{"formula": "amorphous Te-Ge-Se (32 at.% Ge and 26 at.% Se, balance Te)", "xc": "ML-r²SCAN+rVV10", "remark": "a learned potential made the glass", "ΔE_form [eV per atom]": 0.0}